rhombohedral AsNa3O3Se [R3c]; ML-r2SCAN; spacing of the two lowest CBs 1.54 eV
rhombohedral Rh3SiSm2 [R-3m]; ML-r2SCAN; interband part of Im ε(ω) at a photon energy of 1 eV 33.7
monoclinic Cu2O7TaV [Cm]; ML-HSE06; estimated Eg (direct) 3.74 eV
MgCo4Ge2Ca [P4/mmm]; ML-r2SCAN; second-order elastic constant C11 176 GPa